BiMnBO5 (P-1), at 300 K by ML-r2SCAN+U → isotopically pure lattice thermal conductivity 6.1 W/(m K)
Ca₂DyNbO₆ (P2₁/c, #14), temperature: 300 K by ML-DFT-r2SCAN → isotopically pure lattice thermal conductivity 2.76 W/(m K)